Estimated by a model fitted to DFT

ML-predicted DFT-HSE06 predicts that indium replacing silicon neighboring rhenium replacing carbon in 4H-CSi (space group P6_3mc) (remark: shallow levels aren't counted) has a transition level above valence band (0/-1) of 2.99 eV. estimated DFT-HSE06 gives lithium replacing hafnium neighboring tungsten replacing hafnium in o-HfO2 (space group Pca2_1) (remark: shallow levels aren't counted) a transition level above valence band (-6/-7) of 5.68 eV. estimated DFT-HSE06 gives oxygen replacing nitrogen neighboring oxygen replacing nitrogen in AlN (remark: shallow levels aren't counted) a transition level above valence band (0/-2) of 5.57 eV. surrogate DFT-HSE06 predicts that copper replacing germanium neighboring phosphorus replacing germanium in hexagonal GeO2 (remark: shallow levels aren't counted) has a transition level above valence band (0/-1) of 2.92 eV. ML-predicted DFT-HSE06 gives a silicon monovacancy neighboring an interstitial hydrogen atom in sinoite (N2OSi2) (remark: shallow levels aren't counted) a transition level above valence band (-2/-3) of 4.13 eV. ML-estimated DFT-HSE06 predicts that antimony replacing lanthanum neighboring the oxygen self-interstitial in hexagonal La2O3 (space group P-3m1) (remark: shallow levels aren't counted) has a transition level above valence band (+3/+2) of 0.51 eV. ML-predicted DFT-HSE06 predicts that tin replacing titanium neighboring tellurium replacing oxygen in anatase (O2Ti) (remark: shallow levels aren't counted) has a transition level above valence band (+4/+2) of 1.65 eV. estimated DFT-HSE06 predicts that hafnium replacing aluminum neighboring an interstitial cobalt atom in AlAs (remark: shallow levels aren't counted) has a transition level above valence band (+1/0) of 1.74 eV. ML-estimated DFT-HSE06 predicts that a substitutional germanium atom neighboring an interstitial vanadium atom in cubic diamond (C) (remark: shallow levels aren't counted) has a transition level above valence band (+2/+1) of 1.71 eV. ML-DFT-HSE06 gives lutetium replacing zirconium neighboring strontium replacing zirconium in monoclinic ordered Hf0.5Zr0.5O2 (space group Pc) (long-range-ordered alloy) (remark: shallow levels aren't counted) a transition level above valence band (+1/0) of 0.63 eV. estimated DFT-HSE06 gives La on Ga's site next to interstitial Cu in wurtzite GaN (space group P63mc) (remark: shallow levels aren't counted) a transition level above valence band (+1/-1) of 3.09 eV. ML-estimated DFT-HSE06 gives molybdenum replacing indium neighboring an interstitial cobalt atom in InP (remark: shallow levels aren't counted) a transition level above valence band (+1/0) of 0.96 eV. ML-predicted DFT-HSE06 gives cadmium replacing zinc neighboring magnesium replacing zinc in OZn (remark: shallow levels aren't counted) a transition level above valence band (+1/0) of 0.3 eV. ML-DFT-HSE06 gives an interstitial chlorine atom neighboring an interstitial cobalt atom in Si (remark: shallow levels aren't counted) a transition level above valence band (+1/0) of 0.67 eV. ML-predicted DFT-HSE06 gives iron replacing aluminum neighboring magnesium replacing aluminum in theta-Al2O3 (space group C2/m) (remark: shallow levels aren't counted) a transition level above valence band (0/-1) of 1.44 eV. estimated DFT-HSE06 predicts that Al on In's site next to Be on In's site in bixbyite In2O3 (space group Ia-3) (remark: shallow levels aren't counted) has a transition level above valence band (+1/0) of 0.99 eV.